However they are worded, all statements below give machine-learned estimates of the named method's results, not calculations or measurements. Some random noise has been added.

For the Eb (neutral pair from neutral constituents, > 0 is attractive) for a defect pair of vanadium replacing Ge and the Nb interstitial in quartz-type GeO2, the ML-estimated HSE06 value is about 1.7 eV.
Note that the ML-estimated HSE06 binding energy of the complex (energy released on pairing) for neutral defects for the N-Sc pair (N_{O}–Scᵢ) in HfZrO₄ (Pc, no. 7, atomically ordered alloy) is 4.24 eV.
Within the ML-estimated HSE06 approximation, the binding energy (positive if they attract) (between neutral defects) for a Se–Cl defect pair (Se(F)–Cl(i)) in calcium difluoride (Fm-3m, #225) takes the value 2.0 eV.
The ML-estimated HSE06 number for the binding energy (positive if they attract) (between neutral defects) of the $\mathrm{Hf_{i}}$-$\mathrm{Pt_{i}}$ complex in 2H-molybdenum(IV) sulfide is about 0.5 eV.
In the case of tellurium at a site normally held by S directly beside an adsorbed nitrogen atom in ML MoS2, the defect binding energy (pair and separate parts all uncharged, positive means bound) from ML-estimated HSE06 is -0.1 eV.
With the ML-estimated HSE06 functional, the binding energy Eb for neutral pair from neutral constituents (positive if bound) for N on S's site next to Sc on W's site in 2H-WS2 (P63/mmc) works out to about 0.94 eV.
The association energy (isolated defects minus complex) for neutral defects that ML-estimated HSE06 assigns to the niobium–palladium complex (Nb(Ga)–Pd(i)) in monoclinic Ga2O3 is 1.3 eV.
In ML-estimated HSE06, the binding energy E_b (neutral defects, energy cost of separating the pair) associated with Ag on Si's site next to Al on Si's site in ZrSiO4 (I41/amd) is 0.1 eV.
The ML-estimated HSE06 complex binding energy (neutral pair from neutral constituents, positive = bound) for Ti at an interstitial site neighboring C incorporated on the O sublattice in sinoite (Si2N2O) is 5.9 eV.
For the pair binding energy (positive if bound) for neutral pair from neutral constituents for interstitial Nb next to interstitial Zn in HfSiO4 (I41/amd), the ML-estimated HSE06 value is about 0.1 eV.
Question: For Cl on O's site next to Fe on Al's site in theta-Al2O3 (C2/m), what is the binding energy E_b (energy released on pairing) for neutral pair from neutral constituents in ML-estimated HSE06? Answer: 1.8 eV.
Applied to the W–Bi complex (W(La)–Bi(O)) in rhombohedral LAO, ML-estimated HSE06 gives the binding energy (positive if they attract) (between neutral defects) as 3.86 eV.
With exchange and correlation described by ML-estimated HSE06, the binding energy for neutral defects (energy cost of separating the pair) for the Nb(i)–Sb(As) complex in CuAu-I ordered InGaAs2 (P-4m2, #115, an ordered alloy) is about 0.30 eV.
Property: complex binding energy for neutral pair from neutral constituents (positive means attraction); system: the (Ge_Be + P_O) complex in wurtzite BeO; ML-estimated HSE06 value: about 6.1 eV.
ML-estimated HSE06 puts the binding energy of the complex (neutral pair from neutral constituents, positive = bound) for Cl on O's site next to interstitial Al in cubic Sc2O3 (Ia-3) at about -1.38 eV.
Estimated pair dissociation energy (energy needed to split the neutral pair into isolated neutral defects) for one bismuth atom in place of a host W atom paired with substitutional palladium on the W site at nearest-neighbour distance in ML WSe2 (ML-estimated HSE06): 1.2 eV.
As for the Cu-Zr pair (Cu(In)–Zr(i)) in bixbyite indium oxide (#206), the binding energy of the complex (neutral defects, positive means attraction) with ML-estimated HSE06 comes out at 4.7 eV.
For the Se$_\text{N}$–Y$_\text{Si}$ complex in β-silicon nitride (P6$_{3}$/m, No. 176), the binding energy (positive if they attract) (between neutral defects) expected from ML-estimated HSE06 is about 5.7 eV.
